Machine-learning estimates, not calculations

The (Al_Si + Au_C) complex in 4H-SiC (P6_3mc, #186) was studied in ML-predicted HSE06 hybrid DFT, where its binding energy (positive if they attract) (between neutral defects) equals 1.97 eV.
Within ML-predicted HSE06 hybrid DFT, the (As_O + Lu_Hf) complex in monoclinic HfO2 (P2_1/c, #14) is found to have a binding energy (positive if they attract) (As_O(-1) + Lu_Hf(-1) → As_O–Lu_Hf(-2)) of -0.22 eV.
The (Al_In + Ca_In) complex in bixbyite In2O3 was studied in ML-estimated HSE06 hybrid DFT, where its binding energy (positive if they attract) (Al_In(+1) + Ca_In(0) → Al_In–Ca_In(+1)) equals 0.53 eV.
The (Al_Zn + V_Zn) complex in zinc-blende ZnSe was studied in ML-HSE06 hybrid DFT, where its binding energy (positive if they attract) (Al_Zn(+1) + v_Zn(0) → Al_Zn–v_Zn(+1)) equals 0.3 eV.